Calculated results with some random noise added

We ran approximate HSE06 on Be_Si–Be_Si in 4H-silicon carbide (remark: Be_Si–Be_Si can rearrange into a lower defect) and found that its binding energy (positive if they attract) (Be_Si(-1) + Be_Si(0) → Be_Si–Be_Si(-1)) is 0.8 eV.

We ran approximate HSE06 on O_i–O_i in monoclinic hafnium oxide and found that its binding energy (positive if they attract) (Fermi level at the host's own trapped hole's level) is -1.21 eV.

When H_i–Al_Zr in HZO (Pc, no. 7) (ordered alloy phase) is calculated with approximate HSE06, the binding energy (positive if they attract) (Fermi level at the conduction band's bottom) is 0.02 eV.

When La_Ca–La_Ca in calcium fluoride (Fm-3m, no. 225) is calculated with approximate HSE06, the binding energy (positive if they attract) (La_Ca(0) + La_Ca(0) → La_Ca–La_Ca(0)) is 1.46 eV.

We ran approximate HSE06 on H_i–Sn_Si in silicon-I and found that its binding energy (positive if they attract) (Sn_Si(0) + H_i(-1) → Sn_Si–H_i(-1)) is 0.46 eV.

We ran approximate HSE06 on Li_i–Al_Si in α-quartz silica and found that its binding energy (positive if they attract) (Al_Si(-1) + Li_i(+1) → Al_Si–Li_i(0)) is 1.4 eV.

When Vac_Ga–Mn_Ga in wurtzite gallium nitride is calculated with approximate HSE06, the binding energy (positive if they attract) (Fermi level at the valence band's top) is 0.54 eV.

When S on O's site next to a vacancy of Ga in beta-Ga2O3 (C2/m) is calculated with approximate HSE06 (remark: S_O–v_Ga can rearrange into a lower defect), the transition level above valence band (0/-1) is 3.25 eV.

We ran approximate HSE06 on Vac_O–C_O in α-alumina (remark: C_O–v_O(+4) may not be converged) and found that its transition level above valence band (+4/+2) is 2.38 eV.

When O_i–Hf_Zr in monoclinic zirconia is calculated with approximate HSE06, the binding energy (positive if they attract) (Hf_Zr(0) + O_i(0) → Hf_Zr–O_i(0)) is -0.11 eV.